- La2GaCu3Bi2S4O4 (No. 99): ML-DFT-r2SCAN maximum thickness-shear-mode (TSM) coupling coefficient k² 7 %
- La2AgMg5 (No. 63): ML-DFT-r2SCAN luminous transmittance of a 10 nm thick film 29 %
- URhGe (No. 62): ML-DFT-r2SCAN reflectivity at 550 nm 51 %
- KLiUBr6 (P-31c): ML-r2SCAN+U+rVV10 shifted to the HSE06 gap RI at 589 nm (along c) 1.8
- Be2Sn2SbAs3 (No. 5), T = 300 K: ML-r2SCAN+rVV10 heat-capacity-weighted anharmonic phonon linewidth as a percentage of frequency 0.3
- Cs4Te3SeS2 (No. 6): ML-r2SCAN+rVV10 shifted to the HSE06 gap threshold energy for direct absorption of 10 per micrometer 2.2 eV
- NdIrSi (No. 129): ML-DFT-r2SCAN (remark: 4f moments left out) maximum local moment m_max 0.10 μB
- MoSeCl (No. 216): ML-DFT-r2SCAN electron effective mass for density of states calculations 1.6 m_0
- Mg4ZnInRh6 (No. 166): ML-DFT-r2SCAN single-crystal elastic constant C11 257 GPa
- Ca8Y8Mg5Sc5 (No. 9): ML-DFT-r2SCAN small-sphere absorption in water over the 400–700 nm range 31 μm²/μm³
- TiPdBi2 (No. 164): ML-DFT-r2SCAN calculated density 10 g cm⁻³
- SnCo2O4 (No. 135): ML-DFT-r2SCAN universal elastic anisotropy (AU) 0.8
- Sc3TaO7 (C2221): ML-DFT-r2SCAN Debye temperature from the first moment of the phonon density of states 706 K
- InLaAgAu (No. 216): ML-DFT-r2SCAN density of states at the Fermi level 0.41 per eV per atom
- cubic Sc3InN(110)/hexagonal Ni3N(10-11) stack: ML-r2SCAN+rVV10 contact potential -1.8 eV
- Rb3ZnBr5 (No. 62): ML-DFT-HSE06 refraction index 1.66